Machine-learning estimates, not calculations

monoclinic TaSe3(10-1)/monoclinic Pt6Si5(001)
functional: ML-predicted r2SCAN+rVV10
work of separation: 0.79 J/m²

hexagonal NbSe2(0001)/trigonal NiTe2(0001)
functional: ML-predicted r2SCAN+rVV10
work of separation: 0.44 J/m²